Machine-learning estimates, not calculations

[surrogate DFT-HSE06] cubic ZnS, Ga dopant on a Zn site paired with an Ag dopant on a Zn site (remark: shallow levels aren't counted): (+/0) donor level above the valence band = 0.25 eV